Calculated results with some random noise added

β-Ga2O3, Hf on Ga's site next to a vacancy of O / approximate HSE06 (remark: Hf_Ga–v_O(+3) has rearranged away from the named sites) / binding energy (positive if they attract) (Fermi level at the host's own trapped hole's level) -1.09 eV
4H-SiC, Mg on Si's site next to O on C's site / approximate HSE06 / binding energy of the complex formed via Mg_Si(-2) + O_C(+2) → Mg_Si–O_C(0) 3.41 eV
monoclinic ZrO2, C_O-Cl_O pair / approximate HSE06 (remark: the host may rearrange around C_O–Cl_O(+7); C_O–Cl_O(+7) may not be converged; C_O(+6) may not be converged; a level of C_O–Cl_O may be missing) / binding energy (positive if they attract) (C_O(+6) + Cl_O(+1) → C_O–Cl_O(+7)) -0.32 eV
rock-salt MgO, Ti at a site normally held by Mg and the B_Mg substitutional defect on neighbouring sites / approximate HSE06 (remark: B_Mg–Ti_Mg can rearrange into a lower defect) / complex binding energy, B_Mg(-1) + Ti_Mg(0) → B_Mg–Ti_Mg(-1) 0.63 eV
beta-Si3N4, Al on the Si site paired with a Hf atom occupying a Si site / approximate HSE06 (remark: some electrons of Al_Si–Hf_Si(-3) may be the host's own; some electrons of Hf_Si(-2) may be the host's own) / energy released by the reaction Al_Si(-1) + Hf_Si(-2) → Al_Si–Hf_Si(-3) -1.1 eV
bulk 2H-WSe2, single Se vacancy with a vacancy on the W sublattice as its nearest neighbour / approximate HSE06 / binding energy (positive if they attract) (v_Se(0) + v_W(0) → v_Se–v_W(0)) 2.11 eV
rutile SnO2, F_O-F_O pair / approximate HSE06 / binding energy when E_F lies at the conduction band's bottom -0.17 eV
C (space group Fd-3m), nearest-neighbor pair of Sn at a C site and S in place of one C atom / approximate HSE06 (remark: S_C–Sn_C(-1) has rearranged away from the named sites; the host may rearrange around S_C–Sn_C(-1); S_C–Sn_C(-1) may not be converged) / pair binding energy at total charge -1 2.27 eV